A fitted model's guesses for materials that may not exist (not simulated directly):

Calculations on NaAc(CN₂)₂ [I422] with ML-HSE yield a predicted VBM–CBM gap of 4.51 eV.
Calculations on BaSc(MnO₃)₂ [C2/c] with ML-HSE yield a predicted VBM–CBM gap of 2.24 eV.
Calculations on C₆H₅NO₄S [P2₁/c] with ML-HSE yield a predicted VBM–CBM gap of 3.88 eV.
Calculations on FrLiWO₄ [I4̄] with ML-HSE yield a predicted VBM–CBM gap of 6.36 eV.